# Values estimated by a neural network for real and hypothetical materials (not calculations)

Task: estimate the ML-DD-r2SCANH with spin-orbit coupling result for MgSnAs$_2$ (space group P$\bar{4}$m2, no. 115).
Answer: predicted band gap 0.9 eV

Q: What does ML-HSE06 give for Mg$_2$SiBiTe$_5$ (space group P4$_1$2$_1$2, no. 92)?
A: The predicted band gap is 1.4 eV.